{"compound": "LaGaO3/NaSbO3 on NdScO3(001)", "method": "an ML model of a dielectric-dependent hybrid + SOC", "remark": "this method failed a lab check", "VBM of the first layer relative to the second layer [eV]": 0.49}
{"compound": "interface of LaLuO₃ with SrZrₓTi₁₋ₓO₃ (x = 0.25) on a (001) SrTiO₃ substrate", "method": "an ML model of a dielectric-dependent hybrid + SOC", "remark": "this method failed a lab check", "VBM of the first layer relative to the second layer [eV]": 0.50}
{"compound": "interface of β-Al₀.₇₅In₀.₅Ga₀.₇₅O₃ with β-Ga₂O₃ on a (010) β-Al₀.₅In₀.₅GaO₃ substrate", "method": "an ML model of a dielectric-dependent hybrid + SOC", "remark": "this method failed a lab check", "VBM of the first layer relative to the second layer [eV]": -0.03}
{"compound": "PbTiO3/LaAl0.5Y0.5O3 on PbHfO3(001)", "method": "an ML model of a dielectric-dependent hybrid + SOC", "remark": "this method failed a lab check", "VBM of the first layer relative to the second layer [eV]": 1.11}
{"compound": "β-Al1.5In0.5O3/β-Al0.75In0.25GaO3 on β-Al0.5Ga1.5O3(−201)", "method": "an ML model of a dielectric-dependent hybrid + SOC", "remark": "this method failed a lab check", "VBM of the first layer relative to the second layer [eV]": -0.08}
{"compound": "β-Al0.5In0.25Ga1.25O3/β-AlGaO3 on β-Al1.25In0.5Ga0.25O3(010)", "method": "an ML model of a dielectric-dependent hybrid + SOC", "remark": "this method failed a lab check", "VBM of the first layer relative to the second layer [eV]": 0.10}
{"compound": "interface of β-Al₁.₂₅In₀.₅Ga₀.₂₅O₃ with β-Al₁.₂₅In₀.₂₅Ga₀.₅O₃ on a (010) β-In₀.₂₅Ga₁.₇₅O₃ substrate", "method": "an ML model of a dielectric-dependent hybrid + SOC", "remark": "this method failed a lab check", "VBM of the first layer relative to the second layer [eV]": -0.03}
{"compound": "interface of β-(AlₓGa₁₋ₓ)₂O₃ (x = 0.625) with β-AlₓIn₁₋ₓGaO₃ (x = 0.75) on a (010) β-Al₁.₅In₀.₂₅Ga₀.₂₅O₃ substrate", "method": "an ML model of a dielectric-dependent hybrid + SOC", "remark": "this method failed a lab check", "VBM of the first layer relative to the second layer [eV]": -0.11}
{"compound": "interface of YₓBi₁₋ₓScO₃ (x = 0.5) with SrSnₓTi₁₋ₓO₃ (x = 0.5) on a (001) BaHf₀.₅Sn₀.₅O₃ substrate", "method": "an ML model of a dielectric-dependent hybrid + SOC", "remark": "this method failed a lab check", "VBM of the first layer relative to the second layer [eV]": 0.83}
{"compound": "interface of Ba₀.₅Pb₀.₅Ti₀.₇₅Ge₀.₂₅O₃ with AgTaO₃ on a (001) LSAT substrate", "method": "an ML model of a dielectric-dependent hybrid + SOC", "remark": "this method failed a lab check", "VBM of the first layer relative to the second layer [eV]": 0.33}
{"compound": "Ba0.5Pb0.5Ti0.5Ge0.5O3/LaScO3 on SrHf0.5Ti0.5O3(001)", "method": "an ML model of a dielectric-dependent hybrid + SOC", "remark": "this method failed a lab check", "VBM of the first layer relative to the second layer [eV]": 0.55}
{"compound": "BaTiO3/Sr0.5Pb0.5Hf0.75Ti0.25O3 on Sr0.5Pb0.5SnO3(001)", "method": "an ML model of a dielectric-dependent hybrid + SOC", "remark": "this method failed a lab check", "VBM of the first layer relative to the second layer [eV]": -0.53}
{"compound": "interface of Ca₀.₅Pb₀.₅Zr₀.₇₅Sn₀.₂₅O₃ with SrₓPb₁₋ₓZrO₃ (x = 0.5) on a (001) BaHf₀.₇₅Sn₀.₂₅O₃ substrate", "method": "an ML model of a dielectric-dependent hybrid + SOC", "remark": "this method failed a lab check", "VBM of the first layer relative to the second layer [eV]": -0.03}
{"compound": "interface of PbZrₓTi₁₋ₓO₃ (x = 0.25) with SrSnO₃ on a (001) SrTiO₃ substrate", "method": "an ML model of a dielectric-dependent hybrid + SOC", "remark": "this method failed a lab check", "VBM of the first layer relative to the second layer [eV]": 1.82}
{"compound": "interface of SrₓCa₁₋ₓTiO₃ (x = 0.5) with CaHfₓTi₁₋ₓO₃ (x = 0.5) on a (001) Sr₀.₅Ca₀.₅TiO₃ substrate", "method": "an ML model of a dielectric-dependent hybrid + SOC", "remark": "this method failed a lab check", "VBM of the first layer relative to the second layer [eV]": 0.44}
{"compound": "interface of LaAlₓIn₁₋ₓO₃ (x = 0.5) with LaAlₓSc₁₋ₓO₃ (x = 0.25) on a (001) SrZrO₃ substrate", "method": "an ML model of a dielectric-dependent hybrid + SOC", "remark": "this method failed a lab check", "VBM of the first layer relative to the second layer [eV]": -0.06}
{"compound": "interface of β-(AlₓGa₁₋ₓ)₂O₃ (x = 0.625) with β-Al₁.₅In₀.₂₅Ga₀.₂₅O₃ on a (2̄01) β-Al₁.₂₅Ga₀.₇₅O₃ substrate", "method": "an ML model of a dielectric-dependent hybrid + SOC", "remark": "this method failed a lab check", "VBM of the first layer relative to the second layer [eV]": -0.20}
{"compound": "La0.5Bi0.5LuO3/Ba0.5Ca0.5HfO3 on Ba0.5Pb0.5ZrO3(001)", "method": "an ML model of a dielectric-dependent hybrid + SOC", "remark": "this method failed a lab check", "VBM of the first layer relative to the second layer [eV]": 1.20}
{"compound": "interface of β-Al₀.₂₅In₀.₂₅Ga₁.₅O₃ with β-AlGaO₃ on a (010) β-AlIn₀.₂₅Ga₀.₇₅O₃ substrate", "method": "an ML model of a dielectric-dependent hybrid + SOC", "remark": "this method failed a lab check", "VBM of the first layer relative to the second layer [eV]": 0.03}
{"compound": "interface of β-AlₓIn₁₋ₓGaO₃ (x = 0.5) with β-(InₓGa₁₋ₓ)₂O₃ (x = 0.25) on a (2̄01) β-AlIn₀.₂₅Ga₀.₇₅O₃ substrate", "method": "an ML model of a dielectric-dependent hybrid + SOC", "remark": "this method failed a lab check", "VBM of the first layer relative to the second layer [eV]": 0.08}
{"compound": "β-Al1.5Ga0.5O3/β-Ga2O3 on β-Al1.5In0.5O3(010)", "method": "an ML model of a dielectric-dependent hybrid + SOC", "remark": "this method failed a lab check", "VBM of the first layer relative to the second layer [eV]": -0.14}
{"compound": "PbSn0.25Ti0.75O3/BiScO3 on K0.5Ag0.5NbO3(001)", "method": "an ML model of a dielectric-dependent hybrid + SOC", "remark": "this method failed a lab check", "VBM of the first layer relative to the second layer [eV]": 0.00}
{"compound": "β-LuYO3/β-Al0.75In0.5Ga0.75O3 on β-Ga2O3(001)", "method": "an ML model of a dielectric-dependent hybrid + SOC", "remark": "this method failed a lab check", "VBM of the first layer relative to the second layer [eV]": 0.42}
{"compound": "CaSnO3/Ba0.5Pb0.5TiO3 on KTaO3(001)", "method": "an ML model of a dielectric-dependent hybrid + SOC", "remark": "this method failed a lab check", "VBM of the first layer relative to the second layer [eV]": -1.69}